Crystal, Symmetry, Theory, Result
Hf6In4Fe3Cu3Ge2Ir6, C2, ML-r²SCAN, plasma frequency 1.86 eV
SrPd3Ge, Imma, ML-r²SCAN, plasma frequency 3.57 eV
HfCr6Ge6, P6/mmm, ML-r²SCAN, plasma energy in r2SCAN 2.01 eV
Mo3Si2, P4/mbm, ML-r²SCAN, plasma frequency 4.13 eV
TaNbGa2, Pmc21, ML-r²SCAN, plasma frequency 2.85 eV
Nd3SiO, Pnma, ML-r²SCAN, plasma frequency 2.18 eV
Cs4KBiTaO3, Cmc2_1, ML-r2SCAN+rVV10, plasma frequency 1.36 eV
Lu3SiC, Cmcm, "ML-r2SCAN, from the Fermi surface", mean plasma frequency 2.84 eV
Pb6Bi2Sb3Se, C2/m, ML-r2SCAN+rVV10, plasma frequency 4.57 eV
SmMgTl, P-62m, ML-r²SCAN, plasma frequency 1.19 eV
V2TaW, Fm-3m, ML-r²SCAN, plasma frequency 7.05 eV
Ta4AgSi, I422, ML-r²SCAN, plasma frequency 3.31 eV